Crystal, Space group, Theory, Electron effective mass m* [m_e]
triclinic C13H8Cl4Br2, P-1, ML-r²SCAN+rVV10, 4.3